Surrogate-model predictions

Q: What does ML-estimated r²SCAN+rVV10 give for Pm-3m HoRh(110) on Fd-3m MgAl2O4(110) (remark: this method failed a lab check: work of separation)?
A: The work of separation is 1.89 J/m².